# Values estimated by a neural network

Q: What does ML-r2SCAN+rVV10 give for ScAgB4C16N16(112) (space group C2/m, #12)?
A: The ionization potential (IP) is 8.03 eV.

Task: estimate the ML-DFT-HSE06 result for the point defect Cl_O in lanthanum dimolybdate (La2Mo2O9) (space group P-1, #2) (remark: further charges may be stable).
Answer: (0/+1) level relative to the valence band maximum 3.27 eV

Q: What does ML-r2SCAN+rVV10 give for Y5In2Te2 (space group P-6m2)?
A: The shear elastic modulus is 33.5 GPa.

Q: What does ML-r2SCAN+rVV10 give for the 1L ZrNCl/MoSi2(110) interface?
A: The work per unit area to rigidly separate the interface is 0.40 J m-2.